These calculated values have been blurred a little, so none is exact.

Our approximate HSE06 estimate of the charge-state transition level (0/+2) referenced to the VBM for a defect pair of substitutional fluorine on the oxygen site and substitutional hafnium on the aluminum site (F$_{\mathrm{O}}$–Hf$_{\mathrm{Al}}$) in θ-Al$_{2}$O$_{3}$ is 5.36 eV.
[approximate HSE06] The E$_{b}$ for neutral defects (energy cost of separating the pair) for a defect pair of substitutional fluorine on the oxygen site and substitutional nitrogen on the oxygen site (F$_{\mathrm{O}}$–N$_{\mathrm{O}}$) in theta-Al$_{2}$O$_{3}$ is 4.90 eV.
Next is Al$_{\mathrm{i}}$ migration in orthorhombic Si$_{2}$N$_{2}$O (+1 charge state), where approximate HSE06 puts the migration energy barrier along the [0 0 1] direction at about 0.98 eV.
At the approximate r2SCAN+rVV10 level, the unrelaxed work of separation W$_{sep}$ for monolayer MoSSe (S side down) in contact with Pt(100) is 2.67 J/m².
When a defect pair of substitutional aluminum on the lanthanum site and substitutional fluorine on the oxygen site (Al$_{\mathrm{La}}$–F$_{\mathrm{O}}$) in hexagonal La$_{2}$O$_{3}$ (remark: a level of Al_La–F_O(-1) may be missing; a level of F_O(0) may be missing) is treated with approximate HSE06, the E$_{b}$ for (Al$_{\mathrm{La}}$–F$_{\mathrm{O}}$)$^{-1}$ from Al$_{\mathrm{La}}^{-1}$ + F$_{\mathrm{O}}^{0}$ (energy cost of separating the pair) is about 0.37 eV.
